Predictions of a model fitted to DFT for materials that may not exist:

We ran ML-r2SCAN+rVV10 with HSE06 band edges on the C_{As} defect in cubic AlGa7As8 in F-43m, cubic (remark: further charges may be stable) and found that its acceptor ionization energy (−/0) is 0.03 eV.
When the C_{As} defect in orthorhombic Ga3SbAs2 in I222, orthorhombic is calculated with ML-r2SCAN+rVV10 with HSE06 band edges (remark: further charges may be stable), the acceptor ionization energy (−/0) is 0.02 eV.
We ran ML-HSE on C on P's site in Be2Si2As3P in C2 (remark: further charges may be stable) and found that its acceptor ionization energy (−/0) is 0.05 eV.
We ran ML-r2SCAN+rVV10 with HSE06 band edges on the Bi_{i} defect in cubic BiSnCs in Fm-3m, cubic (remark: further charges may be stable) and found that its acceptor ionization energy (−/0) is 0.46 eV.